| Formula | Symmetry | System | Functional | Remark | Result |
|---|---|---|---|---|---|
| Fd-3m Pd13Te3(110) on Im-3 IrSb3(110), fit 2 | - | - | ML-r2SCAN+rVV10 with HSE06 band edges | this method failed a lab check | electron Schottky barrier 0.7 eV |
| C3H10ClNO3 | P2_12_12_1, orthorhombic | - | ML-r2SCAN meta-GGA | - | average lattice thermal conductivity κL at 300 K without isotope scattering (Boltzmann transport equation, r2SCAN) 1.2 W m-1 K-1 |
| crystalline ScTa on top of a-Al2O3, with 7 interfacial O atoms per nm² | - | - | ML-r2SCAN meta-GGA | a learned potential made the glass | ideal work of separation with unrelaxed surfaces 2.7 J/m² |
| amorphous La47Ta32Si21 oxynitride with 28% N | - | - | ML-r2SCAN with HSE06's shift | a learned potential made the glass; this method failed a lab check | predicted Tauc gap energy ET 3.8 eV |
| RhSrKCl6 | P-31c, trigonal | - | ML-r2SCAN+rVV10 | - | conduction-band effective mass 13 m_e |
| AcOS | Cmce | - | ML-r2SCAN meta-GGA | - | static relative permittivity 14 |
| RuSnMnO6 | P4_2nm, tetragonal | - | ML-r2SCAN+U | without LO-TO splitting | highest-frequency Γ mode without LO–TO splitting 756 cm^-1 |
| TaFe6F4 | R-3m | - | ML-r2SCAN meta-GGA | - | predicted band gap 0.0 eV |
| Pt2Nb | Immm, orthorhombic | (051) slab | ML-r2SCAN meta-GGA | - | specific surface energy 2.4 J/m² |
| Ag(IO4)2·4H2O | P-1, triclinic | - | ML-r2SCAN+rVV10 | - | conduction-band effective mass 10 m_e |
| a-Si19Ge16S65 | - | - | an ML model of a learned potential | - | mass density ρm 2.0 g/cm³ |
| LiYAsAuO6 | Iba2, orthorhombic | - | ML-r2SCAN meta-GGA | - | hole effective mass 3.2 m_e |